Estimates for ideal, clean interfaces

fcc Pt(100) deposited on orthorhombic CaSO$_4$(001) was studied in ML-estimated r2SCAN+rVV10 (remark: this method failed a lab check: work of separation), where its work of separation per unit area equals 0.47 J m-2.
Within ML-estimated r2SCAN+rVV10, hexagonal TaSi$_2$(10-11) deposited on hexagonal LiPd(10-11) is found to have a work of separation per unit area of 3.09 J m-2.